* orthorhombic BeZnTe₂ in Cmmm, No. 65: ML-r2SCAN and r2SCAN+rVV10 high-frequency dielectric constant 7.25
* orthorhombic Y₂CaO₄ in Pnma, No. 62: ML-r²SCAN electronic part of the relative permittivity at the r²SCAN level 3.89
* monoclinic TaAlMgO₅ in C2/c, No. 15: ML-r²SCAN high-frequency dielectric constant 3.59
* triclinic AlLaGe₃O₉ in P1̄, No. 2: ML-r²SCAN electronic part of the relative permittivity at the r²SCAN level 3.47
* triclinic VNbNd₂BaO₉ in P1, No. 1: ML-HSE06 high-frequency dielectric constant 3.83
* hexagonal Zr₃Sr₂O₈ in P6₃mc, No. 186: ML-r2SCANh high-frequency dielectric constant 3.53
* SiS in Cmc21: ML-HSE06 high-frequency dielectric constant 6.34
* Ba2LaNbO6 in I4/m: ML-HSE06 high-frequency dielectric constant 4.22
* CdNb6O16 in Amm2: ML-r2SCANh high-frequency dielectric constant 5.45
* tetragonal Pt₂InScF₁₄ in I4̄, No. 82: ML-r²SCAN high-frequency dielectric constant 2.84
* AcEr3S6 in P21/m: ML-r²SCAN high-frequency dielectric constant 6.05
* trigonal WMnO₃ in P3̄m1, No. 164: ML-r2SCANh high-frequency dielectric constant 6.71
* monoclinic VZr₂RbF₁₁ in C2/m, No. 12: ML-HSE06 high-frequency dielectric constant 2.21
* hexagonal PbK₆Se₄ in P6₃mc, No. 186: ML-r²SCAN high-frequency dielectric constant 3.84
* monoclinic CdBaB₂O₅ in C2/c, No. 15: ML-r²SCAN high-frequency dielectric constant 3.10
* triclinic GdPSe₂S₂ in P1̄, No. 2: ML-HSE06, on the structure from r2SCAN+rVV10 high-frequency dielectric constant (HSE06) 5.51
* monoclinic (C₂H₁₀N₂)Br₂ in C2/m, No. 12: ML-r²SCAN electronic part of the relative permittivity at the r²SCAN level 2.79
* triclinic Bi₂Y₁₅LaO₂₇ in P1, No. 1: ML-HSE06 high-frequency dielectric constant 3.86
* rhombohedral MnGeF₆ in R3̄, No. 148: ML-r2SCAN+U and HSE06 high-frequency dielectric constant 2.11
* monoclinic VCuSrO₅ in C2/c, No. 15: ML-r2SCAN+U and HSE06 high-frequency dielectric constant 5.45
* rhombohedral ordered Cd₀.₅Mg₀.₅Te in R3m, No. 160: ML-HSE06 high-frequency dielectric constant 5.97
* Ba2FeO4 in Pnma: ML-HSE06, on the structure from r2SCAN+U high-frequency dielectric constant 4.01
* triclinic Rh₃Ca₂O₈ in P1̄, No. 2: ML-HSE06 high-frequency dielectric constant 7.42
* monoclinic ZrCa₃Si₂N₆ in Pm, No. 6: ML-HSE06 high-frequency dielectric constant 4.95